Estimates, from a fitted model

Table. ML-estimated low-frequency dielectric constant.
Ba<sub>2</sub>TbNb<sub>0.94</sub>I<sub>0.06</sub>Ce<sub>0.018</sub>O<sub>6.04</sub> is 40.6
Ag<sub>3</sub>ReTe<sub>2</sub>Cl<sub>15</sub> is 7.8
Ba2CdGe2O7 is 9.5
orthorhombic NbGd<sub>3</sub>Te<sub>3</sub>O<sub>4</sub> [Pna2<sub>1</sub>, orthorhombic] is 24.7
V3GaO9 is 10.0
Ba<sub>2</sub>Al<sub>3</sub>DyO<sub>8</sub> is 12.0
Mn<sub>4</sub>Sb<sub>2</sub>Os<sub>6</sub>O<sub>19</sub> is 17.2
Ba2Yb0.8Er0.2NbCe0.018O6.04 [Fm-3m] is 35.2